Estimates for ideal, clean interfaces

a Cr3C2 (101) (Pnma)/IrO2 (100) (P42/mnm) junction was studied in ML-estimated r2SCAN+rVV10, where its W_sep equals 3.8 J m-2.

Within ML-estimated r2SCAN+rVV10, Fm-3m ZrN(100) on I41md TaP(103) is found to have a W_sep of 2 J m-2.

a WSi2 (110) (I4/mmm)/TiAl (001) (P4/mmm) junction was studied in ML-estimated r2SCAN+rVV10, where its W_sep equals 5 J m-2.

Pnma ScAlO3(001) on P2/c YTaO4(010) was studied in ML-estimated r2SCAN+rVV10, where its W_sep equals 1.3 J m-2.

an AuZn (100) (Pm-3m)/NiSi (001) (Pnma) junction was studied in ML-estimated r2SCAN+rVV10, where its W_sep equals 2.6 J m-2.

Within ML-estimated r2SCAN+rVV10, Li(110) on NiSi(111) (MnP structure) (remark: this method has passed no lab check, and failed one on pairs that react) is found to have a W_sep of 2.2 J m-2.

Within ML-estimated r2SCAN+rVV10, a MgF2 (100) (P42/mnm)/Ca3PN (100) (Pm-3m) junction is found to have a W_sep of 1 J m-2.

a BaSnO3 (100) (Pm-3m)/InGaP2 (100) (P-4m2) [zincblende (110)] junction was studied in ML-estimated r2SCAN+rVV10, where its W_sep equals 1.1 J m-2.